| formula | symmetry | case | method | remark | result |
|---|---|---|---|---|---|
| CuGaAlO4 | Imma | at 300 K | ML-r2SCAN meta-GGA | - | isotopically pure lattice thermal conductivity 22.8 W/(m K) |
| (01-18)-oriented KSc2Te4 surface | R-3m | - | ML-r2SCAN meta-GGA | - | work function 4.94 eV |
| W2BeSiSe4 | I-42m | silicon antisite on the beryllium site, in the growth that favours it most | ML-r²SCAN with HSE06 band edges | further charges may be stable | formation energy with Fermi level in mid gap 1.51 eV |
| Ga7AsSe20 | Cm | - | ML-r²SCANh | - | energy of formation -0.41 eV/atom |
| monolayer ZrS2 on Ir(111) | - | - | ML-r²SCAN+rVV10 with HSE06 band edges | this method failed a lab check | electron barrier 0.67 eV |
| CaYSc2Ir2Ru2 | I-4m2 | ruthenium vacancy hopping, path: the easiest | ML-r²SCAN on a learned potential's paths | - | migration barrier 1.99 eV |
| (221)-oriented L12 VIr3 surface | - | - | ML-r2SCAN meta-GGA | - | work function 4.84 eV |
| RbNaTe | P4/nmm | Ag on Rb's site | ML-HSE06 hybrid DFT | further charges may be stable | transition level above valence band (+1/0) 0.28 eV |
| GaAtCl | R32 | - | ML-r²SCAN+rVV10 | - | bulk modulus 11.8 GPa |
| Sc2MgS4 | R-3m | - | ML-HSE06+D3 | - | predicted band gap 2.65 eV |
| Mn3(BiO3)2 | Pnnm | - | ML-PBEsol+U | - | static permittivity 21.0 |
| Hf6Ru2Rh3Au | R-3 | - | ML-r2SCAN meta-GGA | - | shear modulus 48.8 GPa |
| GaN–amorphous Zr0.8Bi0.2O1.63N0.18 interface | - | - | ML-r²SCAN with hybrid band edges | a learned potential made the glass; this method failed a lab check | electron barrier 0.79 eV |
| CaMn4Pb7O16 | P-421c | - | ML-r²SCAN+U | - | mean electron mass 1.36 m_e |
| CaMgSi2As4 | P2_1/m | - | ML-r2SCAN meta-GGA | - | energy of formation -0.52 eV/atom |
| YBe2FeCo2B2Ru | P-1 | - | ML-r2SCAN meta-GGA | - | bulk modulus 171 GPa |